Estimated by a model fitted to DFT

## ZrSiO4 (space group I41/amd), interstitially diffusing Pt [+2], zircon-type
ML-r2SCAN results
diffusion barrier: 1.07 eV

## ZB GaAs, As monovacancy directly beside a single Li interstitial
ML-predicted HSE06 results
remark: shallow levels aren't counted
distance of the 0/-2 level below the conduction band: 0.11 eV

## wurtzite GaN, S on N's site next to interstitial Li
surrogate HSE06 results
binding energy for E_F pinned at the conduction band's bottom: -0.42 eV

## ZrN (space group Fm-3m), vacancy-mediated Te diffusion, rock-salt, on Zr's site, paired with a vacancy of Zr
surrogate r2SCAN results
migration barrier: 3.82 eV

## bixbyite Sc2O3, Zn on Sc's site next to interstitial Na
ML-HSE06 results
energy gain upon Zn_Sc(-1) + Na_i(-1) → Zn_Sc–Na_i(-2): 1.17 eV

## hafnon, HfSiO4, complex of substitutional arsenic on the hafnium sublattice and a C_Si substitution
estimated HSE06 results
binding energy (positive if they attract) (As_Hf(+1) + C_Si(+1) → As_Hf–C_Si(+2)): 0.26 eV

## wurtzite ZnO, single O interstitial next to one N atom in place of a host O atom
ML-predicted HSE06 results
remark: shallow levels aren't counted
0/-1 level, VBM-referenced: 1.77 eV

## crystalline InGaZnO4, with Ga and Zn ordered in rows, Si at a site normally held by O immediately neighbouring one Sn atom in place of a host In atom
estimated HSE06 results
binding energy in the neutral charge state: 1.25 eV